Estimated by a model fitted to DFT

* Pm-3m Sc3InN(110) on Pnnm PtGe2(101): surrogate r²SCAN+rVV10 work per unit area to separate the interface into two free surfaces 2.69 J/m2